Approximate values from a learned model

Calculations on amorphous Se79Ga21 oxide with ML-r2SCAN+rVV10 (remark: a learned potential made the glass) yield a formation energy of -1.25 eV/atom.
Calculations on orthorhombic KPr₂Ag₃Te₅ [Cmcm] (at a temperature of 300 K) with ML-r2SCAN+rVV10 yield an isotopically pure lattice thermal conductivity of 0.63 W/(m K).